Neural-network predictions:

crystal	symmetry	method	Fermi-level density of states [per eV per atom]
Sr4Co3Ni13Ge6Pt2	P-4m2, tetragonal	ML-DFT-r2SCAN	0.65